Learned estimates of DFT results for possibly hypothetical materials (not simulated directly)

## R-3 CrI3(0001) on P63mc AlN(10-10)
ML-r2SCAN+rVV10 with HSE06 band edges results
VBO (CrI₃ − AlN): 0.50 eV

## Fm-3m CaSe(100) on P-4m2 InGaSb2(112) [zincblende (110)]
ML-r2SCAN+rVV10 with HSE06 band edges results
VBO (CaSe − InGaSb₂): -1.41 eV

## SrZrO₃(001) (Pnma)/Si₃Ge(112) (P-4m2) [diamond structure (110)] junction
ML-r2SCAN+rVV10 with HSE06 band edges results
VBO (SrZrO₃ − Si₃Ge): -4.22 eV

## P-4m2 CdZnTe2(100) [zincblende (110)] on P-4m2 AlInAs2(001) [zincblende (100)]
ML-r2SCAN+rVV10 with HSE06 band edges results
VBO (CdZnTe₂ − AlInAs₂): -0.16 eV

## Pnma Sr3GeO(100) on Immm CsO(011)
ML-r2SCAN+rVV10 with HSE06 band edges results
VBO (Sr₃GeO − CsO): 2.18 eV

## Cmc21 Ge2ON2(110) on P21/m V2O5(001)
ML-r2SCAN+rVV10 with HSE06 band edges results
VBO (Ge₂ON₂ − V₂O₅): 1.44 eV

## HfSiO₄(101) (I4₁/amd)/RuAs₂(010) (Pnnm) junction
ML-r2SCAN+rVV10 with HSE06 band edges results
VBO (HfSiO₄ − RuAs₂): -1.91 eV

## BiOBr(001) (P4/nmm)/NaHoS₂(10-14) (R-3m) junction
ML-r2SCAN+rVV10 with HSE06 band edges results
remark: 4f levels left out
VBO (BiOBr − NaHoS₂): -2.14 eV